compound & symmetry & case & theory & remark & result \\
\hline
Al3Ta2Zr4C4 (0001) surface & No. 194 & - & ML-DFT (r2SCAN) & - & surface energy γ 1.67 J/m^2 \\
ordered Ta0.5Nb0.5Mo (1 1 1) surface & No. 123 & - & ML-DFT-PBEsol & - & vacuum work function 4.47 eV \\
Ibam Ba2ZnSb2(010)/Pnna GeAsSe(001) interface & - & - & ML-r²SCAN+rVV10 & this method failed a lab check & W_sep 0.42 J/m^2 \\
Bi3AuS2O12 & P42cm & interstitial Ga & an ML model of the study of a defect (r²SCAN, against HSE06's band edges) & further charges may be stable & mid-gap defect formation energy in the most favourable chemical-potential limit 2.72 eV \\
Zr3Ba4O10 & No. 139 & - & ML-DFT (r2SCAN) & - & orientation-averaged linear expansion coefficient α(300 K) 8.0 ×10⁻⁶ K⁻¹ \\
GdSbO4 & No. 123 & - & ML-DFT (r2SCAN) & - & average LTC at 300 K excluding isotope scattering, from r2SCAN Boltzmann transport calculations 13.3 W/m-K \\
Zn4SeO3 & No. 31 & - & ML-DFT (r2SCAN) & - & average LTC at 300 K excluding isotope scattering, from r2SCAN Boltzmann transport calculations 17.8 W/m-K \\
Mg(0001) on ZnTiO3(0001) (ilmenite structure) & - & - & ML-r²SCAN+rVV10 with HSE06 band edges & - & electron barrier height 0.73 eV \\
CaSrSi & No. 62 & point defect O_Si & ML-hybrid DFT (HSE06) & further charges may be stable & (0/+) thermodynamic transition level above the valence band edge 0.68 eV \\
ordered Cs0.5Rb0.5Cl3 & No. 10 & - & ML-r²SCAN+rVV10 & - & me* 2.8 m0 \\
CaMgTl & P-62m & (11-21) surface & ML-DFT (r2SCAN) & - & surface energy γ 0.72 J/m^2 \\
RhPt3Sn4Sr & No. 166 & - & ML-DFT (r2SCAN) & - & intrinsic resistivity at 300 K 23.2 μΩ·cm \\
Nb2NiMg2O8 & No. 15 & neutral point defect Va_O, oxygen chemical potential at its upper limit & ML-DFT (r2SCAN) & - & energy of formation 5.75 eV \\
amorphous SiO2/HfO2 stack with an oxide layer whose cations are 75% titanium and 25% neodymium & - & - & ML-DFT (r2SCAN) & a learned potential made the glass; this method failed a lab check; the HfO2 is largely crystalline & threshold voltage shift -0.186 V \\
TaScCa2N4 & No. 10 & - & ML-DFT (r2SCAN) & - & estimated Eg 0.36 eV \\
GaRh4GeAs2 & No. 1 & - & ML-r²SCAN+rVV10 & - & estimated Eg 0.00 eV \\
crystalline Al3ScN4 on a-HfSiO4 & - & - & ML-DFT (r2SCAN) & a learned potential made the glass; this method failed a lab check & effective work function (EWF) 4.02 eV \\
GaAl2(PO4)2(OH)2·8H2O & No. 2 & - & ML-r²SCAN+U & - & me* 0.55 m0 \\
Mo2Re2VTl2YO17 & No. 160 & - & ML-r²SCAN+U & without LO-TO splitting & highest Γ-point phonon frequency 1001 1/cm \\
HfSiS/1L ZrS2 & - & - & ML-r²SCAN+rVV10 & - & unrelaxed separation energy per unit area 0.27 J/m^2 \\
a-In-Te-Se-Ge (24 at.% Te, 18 at.% Se and 10 at.% Ge, balance In) & - & - & ML-r²SCAN+rVV10 & a learned potential made the glass & formation energy per atom (E_form) -0.26 eV/atom \\
V2HgSe4 (2 0 -1) surface & No. 12 & - & ML-r²SCAN+rVV10 & - & surface energy γ 0.26 J/m^2 \\
C8H15N5O8 & No. 2 & - & ML-r²SCAN+rVV10 & - & E_form -0.53 eV/atom \\
two-layer Hg2PSe2 & - & - & ML-r²SCAN+rVV10 & this method failed a lab check & work of separation W_sep 0.341 J/m^2 \\
Cu6PtCa (0 0 1) surface & No. 123 & - & ML-DFT (r2SCAN) & - & surface energy γ 1.20 J/m^2 \\
W4NbMg3Hf12Y6N18 & No. 2 & - & ML-DFT (r2SCAN) & - & intrinsic resistivity at 300 K 63 μΩ·cm \\
Ni18CrZn5Ca6O30 & No. 1 & - & ML-r²SCAN+U & without LO-TO splitting & highest Γ-point phonon frequency 623 1/cm \\
AlCoPt2 & No. 123 & - & ML-PBEsol + SOC & - & intrinsic resistivity at 300 K 13.9 μΩ·cm \\
Co-Ta-P amorphous alloy (20 at.% Ta and 17 at.% P, balance Co) & - & - & ML-DFT (r2SCAN) & a learned potential made the glass; the modulus is about 15% above a fully relaxed glass's & elastic modulus (E) 183 GPa \\
ordered Ba0.75Ca0.25Te & No. 65 & - & ML-r²SCAN+rVV10 & - & me* 0.39 m0 \\
PdSe2 (palladium diselenide) & No. 14 & - & ML-r²SCAN+rVV10 & - & static k value 14.9 \\
a-In-Sn-Si-O (cation ratio In:Sn:Si = 48:38:14) & - & - & ML-DFT (r2SCAN) & a learned potential made the glass & static relative permittivity 13.9 \\